Surrogate-model predictions for known or invented materials (not simulated directly):

Calculations on the Na0.5Ag0.5SbO3/NaSbO3 interface, strained to SrSnO3 (001) with an ML model of a dielectric-dependent hybrid + SOC (remark: this method failed a lab check) yield a valence band offset of the first layer with respect to the second layer of 1.09 eV.
With an ML model of a dielectric-dependent hybrid + SOC, we obtain for the β-Al1.5In0.25Ga0.25O3/β-Al1.25In0.25Ga0.5O3 interface, strained to β-Al1.25In0.25Ga0.5O3 (010) (remark: this method failed a lab check) a valence band offset of the first layer with respect to the second layer of -0.05 eV.